compound; space group; system; theory; VBM depth below vacuum [eV]
SrCu(HfO3)2; C2/c; (100) surface, from the bulk band edges; ML-HSE06; 5.82
Sr₂CoSbO₆; P2₁/c, monoclinic; (10-2) surface plane, from the bulk band edges; ML-HSE06; 5.92
ZnB2O4; Pm; (100) surface, from the bulk band edges; ML-HSE06; 8.28
Li₂TlAlO₄; I-42m, tetragonal; (001) surface plane, from the bulk band edges; ML-HSE06; 6.38
SrHfSe₃; R-3c, rhombohedral; (0001) surface plane, from the bulk band edges; ML-r2SCAN; 5.82
PtP2; Pa-3; (111) surface, from the bulk band edges; ML-r2SCAN+rVV10; 5.67
LiTl₇Re₄O₁₂F₁₂; P-1, triclinic; (010) surface plane, from the bulk band edges; ML-HSE06; 7.06
GaScTeO₆; P-31c, trigonal; (0001) surface plane, from the bulk band edges; ML-r2SCAN; 8.84